Surrogate-model predictions

At the ML-predicted HSE06 level, the nearest-neighbour pair of N occupying one O site and the Mn-on-Al substitution in theta-Al2O3 (C2/m) (remark: shallow levels aren't counted) shows a transition level below conduction band (0/-1) of 3.59 eV.
At the ML-predicted HSE06 level, Se substituting for O immediately neighbouring the Ta_Ge substitutional defect in α-quartz GeO2 (P3121) (remark: shallow levels aren't counted) shows a +3/+2 thermodynamic level below the CBM of 4.77 eV.
According to ML-estimated HSE06, magnesium at a hafnium site paired with substitutional niobium on the hafnium sublattice in zircon-type HfSiO4 (remark: shallow levels aren't counted) has an energy of the +1/0 transition below the conduction band bottom of 6.56 eV.